Learned estimates of DFT results for materials that may not exist.

| compound | symmetry | system | method | remark | result |
|---|---|---|---|---|---|
| ordered Zr0.25Hf0.75O2 | P-1 | (102)-oriented surface, from the bulk band edges | ML-DFT-r2SCAN | - | ionization potential (IP) 6.35 eV |
| Rb2Pd3Se4 | Fddd | O_Se center | ML-DFT-HSE06 | further charges may be stable | (+/0) thermodynamic transition level above the valence band edge 0.01 eV |
| CuTiTe2 | P21/m | (10-2)-oriented surface | ML-DFT-r2SCAN | - | work function 4.54 eV |
| ZnCrTeO6 | P-31c | - | ML-DFT-r2SCAN | - | r2SCAN electronic dielectric constant 5.68 |
| orthorhombic AGS | - | Ag_i center | ML-r2SCAN with HSE06 band edges | further charges may be stable | (+/0) thermodynamic transition level above the valence band edge 2.35 eV |
| Cd3(BO3)2 (cadmium orthoborate) | R-3c | - | ML-r2SCAN+rVV10, averaged at 300 K | - | average effective mass of holes 1.99 m₀ |
| CsGa3Br8 | P2/c | - | ML-r2SCAN+rVV10 | - | G-modulus 5.5 GPa |
| Zr4CoCu | P4/mcc | (310)-oriented surface | ML-DFT-PBEsol | - | work function 3.81 eV |